ML estimates for materials that may not exist:

tetragonal TaO₂(110) deposited on orthorhombic BeSiN₂(010)
functional: ML-r2SCAN+rVV10 with HSE06 band edges
remark: this method failed a lab check
hole injection barrier: 3.29 eV

rutile-type RuO₂(100) deposited on trigonal AgScSe₂(10-12)
functional: ML-r2SCAN+rVV10 with HSE06 band edges
remark: this method failed a lab check
hole injection barrier: 0.15 eV

L12 TmIn₃(110) deposited on cubic InP(100)
functional: ML-r2SCAN+rVV10 with HSE06 band edges
remark: this method failed a lab check; 4f levels left out
hole injection barrier: 1.02 eV

P6/mmm LaCu2(10-11) on Cmcm SnSe(010)
functional: ML-r2SCAN+rVV10 with HSE06 band edges
remark: this method failed a lab check
hole injection barrier: 0.59 eV